A fitted model's guesses for materials that may not exist (not calculations):

Calculations on Cu2Ge9La3Ni3 (Fm-3m) with ML-DFT-r2SCAN yield a longitudinal sound speed of 4.79 km/s. Calculations on N5Ti6 (C2/m) with ML-DFT-r2SCAN yield a longitudinal sound speed of 9.33 km/s. With ML-DFT-r2SCAN, we obtain for HgSe4Ti2 (C2/m) a longitudinal sound speed of 3.10 km/s. Calculations on CaInSrZn (F-43m) with ML-DFT-r2SCAN yield a longitudinal sound speed of 3.67 km/s. Calculations on Br4Cl3Cu2H9N4 (R3c) with ML-r2SCAN+rVV10 yield a longitudinal sound speed of 3.10 km/s. With ML-DFT-r2SCAN, we obtain for In7Ir3La7Sc7Zr14 (P4mm) a longitudinal sound speed of 4.16 km/s. With ML-r2SCAN+rVV10, we obtain for La4N2Sb3Zn2 (I4/mmm) a longitudinal sound speed of 4.18 km/s. With ML-DFT-r2SCAN, we obtain for Bi2RhTi6 (P-62m) a longitudinal sound speed of 4.70 km/s. With ML-DFT-r2SCAN, we obtain for GaInLaMg4 (Imm2) a longitudinal sound speed of 4.57 km/s. With ML-r2SCAN+rVV10, we obtain for C14H32N2F8Ir2 (P1) a longitudinal sound speed of 2.88 km/s. With ML-DFT-r2SCAN, we obtain for Tb2RhAl3 (R-3m) a longitudinal sound speed of 5.03 km/s. With ML-DFT-r2SCAN, we obtain for Cu2Ni3Rh3 (Pmmm) a longitudinal sound speed of 5.67 km/s.